Estimates, from a fitted model

Columns: ML-estimated total thermal conductivity [W/mK]; ML-estimated Debye temperature [K]; ML-estimated shear modulus [gigapascals]; ML-estimated hardness [HV]; ML-estimated incompressibility [GPa]
AgBiCl15Cs5Mn3, 0.457 180 11.6 103 26.6
NiPdSb, 24.6 260 42.8 370 141
Ca0.5Sr0.5F2 (space group #225), 4.48 420 36.8 162 73
Pt6S3Se5, 5.8 220 33.0 255 72
ZnGeSb2, 7.4 260 28.6 412 57
AgKTe2 (space group #33), 0.76 150 9.6 75 19.8
TlVS2, 1.30 220 25.0 169 51
F8Li2ScY, 4.31 450 35.2 307 77
Sr2P0.05Ta0.95N3, 2.53 310 41.2 686 79
ZrCo0.2Pd0.8Sb, 4.39 270 48.6 559 126
Bi2Yb2Lu2Si6S21, 1.21 250 20.5 278 43.8
MnFeCu3WO8, 2.01 360 42.7 616 124
MnCuP0.7As0.3, 2.21 320 50 373 95
Zr0.97Y0.03O1.926, 5.5 570 89 1129 181
Ge0.71Sn0.29, 7.3 290 36.6 487 66
Cd0.28Sr0.72F2, 2.20 350 34.0 184 75
B4K5O17SbY4, 1.72 440 39.4 584 80
LiPrSe2, 1.68 250 25.7 207 42.7
Pr3Ga0.95Y0.05N0.924O0.14, 13.3 270 44.3 442 77
silicon monosulfide (SiS), 10.3 330 20.8 340 28.2
Na2Lu2Bi2TeO10, 1.10 340 50 557 101
Dy3Co5O12 (space group Ia-3d), 6.4 510 90 1540 192
Ba0.8Ca0.2F2 (space group #225), 2.72 310 27.7 159 62
DyLaO3 (space group #62), 2.31 410 71 677 144
MgSb, 2.90 250 23.4 193 42.1
Hg2Na2O6Te, 1.58 250 26.2 223 69
Eu0.9Ba0.1SnP (space group #129), 6.5 230 28.6 301 43.0
PdS2Sn, 2.83 240 24.4 292 65
K7Se6Ta, 0.74 160 7.5 75 16.7
ClOSc, 8.3 360 28.0 401 42.5
Sc0.97Y0.03BO3, 17.8 700 79 839 165
Ca2.96Fe0.04Al2Si3O12H0.28, 6.0 810 107 1463 165